Surrogate-model predictions

With ML-predicted HSE06, we obtain for B on C's site next to interstitial F in 4H-SiC (P63mc) a defect-pair binding energy for B_C(-1) + F_i(-1) → B_C–F_i(-2) of -0.35 eV.

With ML-estimated HSE06, we obtain for As replacing a Ga atom next to Li substituting for Ga in zinc-blende GaAs a pair binding energy (As_Ga(+1) + Li_Ga(-2) → As_Ga–Li_Ga(-1)) of 0.68 eV.